## C16H14CuIN2S3 (P-1)
ML-r²SCAN+rVV10 results
single-crystal elastic constant C66: 4.6 GPa

## tricopper silicide (#59)
ML-DFT (r2SCAN) results
single-crystal elastic constant C66: 63.3 GPa

## Ni₂Os₃O₈ (#12)
ML-DFT (r2SCAN) results
single-crystal elastic constant C66: 46.1 GPa

## Ba₃In₄Ga₂ (#12)
ML-DFT (r2SCAN) results
single-crystal elastic constant C66: 24.8 GPa

## KZn₂BO₄ (#121)
ML-DFT (r2SCAN) results
single-crystal elastic constant C66: 74.0 GPa

## Y₅BS₆ (#12)
ML-DFT (r2SCAN) results
single-crystal elastic constant C66: 48.4 GPa

## Na₂HgSiSe₂S₂ (#15)
ML-DFT (r2SCAN) results
single-crystal elastic constant C66: 9.2 GPa

## BaPdAs (I41md)
ML-DFT (r2SCAN) results
single-crystal elastic constant C66: 28.2 GPa

## Am₂Co₃C₆ (#65)
ML-DFT (r2SCAN) results
single-crystal elastic constant C66: 77.3 GPa

## RbBSb₂C₂O₈ (#35)
ML-DFT (r2SCAN) results
single-crystal elastic constant C66: 13.0 GPa

## silver orthosilicate (#86)
ML-DFT (r2SCAN) results
single-crystal elastic constant C66: 16.4 GPa

## Mg₁₁Nb₅ZnIn₄ (#123)
ML-DFT (r2SCAN) results
single-crystal elastic constant C66: 63.4 GPa

## Nd15Nb4Al3Zn8 (P-4m2)
ML-DFT (r2SCAN) results
single-crystal elastic constant C66: 34.1 GPa

## Dy4Mg2AuS9 (C2/m)
ML-r²SCAN+rVV10 and r²SCAN results
single-crystal elastic constant C66: 32.6 GPa

## BaRhIn2 (Pmmn)
ML-DFT (r2SCAN) results
single-crystal elastic constant C66: 24.5 GPa

## Ta₈Ag₅Au₃₅ (#12)
ML-DFT (r2SCAN) results
single-crystal elastic constant C66: 47.1 GPa

## Mg₂LaRu₄ (#71)
ML-DFT (r2SCAN) results
single-crystal elastic constant C66: 47.6 GPa

## Sc₄FeCoP₂ (#6)
ML-DFT (r2SCAN) results
single-crystal elastic constant C66: 76.0 GPa

## MgY₄Sn₄Ge₂ (#121)
ML-DFT (r2SCAN) results
single-crystal elastic constant C66: 42.0 GPa

## Ni2Sc3Te3O16 (Cm)
ML-r²SCAN+U results
single-crystal elastic constant C66: 57.7 GPa

## CaCu₆In₆ (#71)
ML-DFT (r2SCAN) results
single-crystal elastic constant C66: 41.5 GPa

## Tl₂PbThSe₄ (#15)
ML-r²SCAN+rVV10 results
single-crystal elastic constant C66: 20.9 GPa

## ZrIr₄P₃ (#129)
ML-DFT (r2SCAN) results
single-crystal elastic constant C66: 130.5 GPa

## Ba₆Si₃Te₈Se₄ (#62)
ML-r²SCAN+rVV10 results
single-crystal elastic constant C66: 16.5 GPa